Properties predicted by machine learning:

| crystal | space group | system | functional | result |
|---|---|---|---|---|
| TaFeSr2O6 | Fm-3m, No. 225 | - | ML-HSE06 hybrid DFT | index of refraction (n) 2.11 |
| hafnium trialuminide (HfAl3) | P4/mmm, No. 123 | - | ML-r2SCAN meta-GGA | mean acoustic wave velocity 4.02 km s⁻¹ |
| CeCuRbSe3 | Cmcm, No. 63 | - | ML-r2SCAN+rVV10 | cohesive energy (E_coh) 4.38 eV per atom |
| Ti2ZrN2 | Immm | neutral Ti vacancy, Ti-rich | ML-r2SCAN meta-GGA | unrelaxed defect formation energy 4.25 eV |
| Al5IrLa | P4/mmm, No. 123 | - | ML-r2SCAN meta-GGA | imaginary part of the interband dielectric function at 0.75 eV 24.9 |
| Fe6Co9Bi5 | C2/m | - | ML-r2SCAN+rVV10 | ħω_p (intraband, unscreened) 3.64 eV |
| Zn6Rh4Y | I-42m, No. 121 | - | ML-r2SCAN meta-GGA | lowest volume plasmon energy E_p 12.7 eV |
| Ag2SrBa3Sb2O2 | C2, No. 5 | - | ML-r2SCAN+rVV10 | electron DOS effective mass 0.75 m_0 |
| TaTl3Se2S2 | Fmm2, No. 42 | - | ML-r2SCAN+rVV10 shifted to the HSE06 gap | absorption threshold for vertical transitions at α = 10 μm⁻¹ 3.06 eV |
| NiSr2N | Cmcm, No. 63 | - | ML-r2SCAN meta-GGA | site magnetic moment (max.) 0.380 μ_B |
| Zn2Sn3Zr2 | C2/m, No. 12 | - | ML-r2SCAN meta-GGA | reflectance at 450 nm 53.2 % |
| ZnCo2Zr | Fm-3m, No. 225 | - | ML-r2SCAN meta-GGA | optical dielectric constant (imaginary part, 633 nm) 21.9 |